Estimates, from a fitted model

For each compound: ML-estimated atomic volume [Å³]; ML-estimated formation enthalpy per atom [eV/at.]; ML-estimated melting point [K]; ML-estimated thermal conductivity [W/(cm K)]
FeO$_{6}$PrW | 12.61, -2.59, 1700, 0.029
ClO$_{2}$PrSr | 19.42, -3.37, 1900, 0.021
PdPt$_{2}$Sb$_{3}$ | 20.1, -0.55, 1200, 0.23
CdCs$_{2}$Se$_{8}$Si$_{3}$ | 30.5, -0.91, 970, 0.0057
Ir$_{3}$Si$_{7}$Y | 15.11, -0.69, 1900, 0.055
V4As6Pb6S3O31 | 14.49, -1.63, 1000, 0.011
GeTbZn | 20.4, -0.71, 1700, 0.12
C$_{16}$H$_{8}$I$_{8}$AlS$_{4}$Se$_{8}$ | 21.2, 0.13, 540, 0.019
AgIn$_{5}$Tb | 23.8, -0.33, 940, 0.35
Al$_{3}$Fe$_{5}$ | 12.43, -0.23, 1600, 0.19
Mg4Rh7Ge6 | 15.48, -0.64, 1500, 0.18
HfBi3In7 | 26.9, -0.15, 570, 0.09
P$\bar{3}$m1 Na$_{3}$O$_{8}$SmV$_{2}$ | 14.28, -2.69, 1400, 0.024
NiO$_{5}$SrTm$_{2}$ | 12.64, -3.15, 2300, 0.026
Fm$\bar{3}$m K$_{2}$Li$_{0.96}$Cs$_{0.04}$PdF$_{6}$ | 13.88, -2.54, 990, 0.017
Pmmn EuF$_{2}$Fe$_{2}$O$_{7}$Sb$_{2}$ | 12.90, -2.18, 1400, 0.027